I41/acd Al8Te4C has an ML-estimated lattice constant a of approximately 10.40 Å.
It is known that RbCd0.96Tm0.04F1.5Br1.5 (Pm-3m) has an ML-estimated lattice constant a of 4.588 ångströms.
Panel (b): Ni44Ga6Mn32Al18 (Pm-3m), room-temperature ML-estimated lattice parameter a 3.90 Å.
As2K3O8Sc (space group P-3) / ML-estimated lattice constant a / 0.5475 nm